Machine-learning estimates for real and hypothetical materials (not simulated directly).

When SrZn7Ge2SbPt2 in Cmm2 is calculated with ML-DFT-r2SCAN, the shear modulus of elasticity is 34.1 GPa. We ran ML-r²SCAN+rVV10 on BaLa2Se4 in I-42d and found that its shear modulus of elasticity is 31.8 GPa. We ran ML-r²SCAN+rVV10 on Bi3SnO in Pm-3m and found that its shear modulus of elasticity is 12.6 GPa. When Mn2VTe4 in C2/m is calculated with ML-DFT-r2SCAN, the shear modulus of elasticity is 23.8 GPa. We ran ML-r²SCAN+U on RhNiRu3O8 in R-3m and found that its shear modulus of elasticity is 70 GPa. When Ge11CN16 in Pm is calculated with ML-DFT-r2SCAN, the shear modulus of elasticity is 77 GPa. When BaSnMg3F10 in C2/m is calculated with ML-DFT-r2SCAN, the shear modulus of elasticity is 32.4 GPa. When SnI4 in P-43m is calculated with ML-r²SCAN+rVV10, the shear modulus of elasticity is 3.71 GPa. We ran ML-DFT-r2SCAN on MgZrN2 in Pnma and found that its shear modulus of elasticity is 78 GPa. When Ir4InSn6 in I-42m is calculated with ML-DFT-r2SCAN, the shear modulus of elasticity is 58 GPa. We ran ML-DFT-PBEsol on HfTa2B4Mo in P2/c and found that its shear modulus of elasticity is 214 GPa. When K2Ge2S5·H2O in P1 is calculated with ML-DFT-r2SCAN, the shear modulus of elasticity is 7.6 GPa.